Neural-network predictions for possibly hypothetical materials (not simulated directly).

With an ML model of a learned potential, we obtain for non-crystalline YSiTaOxNy (Y:Si:Ta = 36:33:31, O:N = 89:11) a ρ of 5.34 g/cm³.
Calculations on amorphous Ge19Si9Te61Se11 with an ML model of a learned potential yield a ρ of 4.86 g/cm³.